Surrogate-model predictions

ML-estimated r2SCAN predicts that In interstitial with charge +1 in SiC (P63mc) (4H) has a long-range migration barrier of 2.38 eV.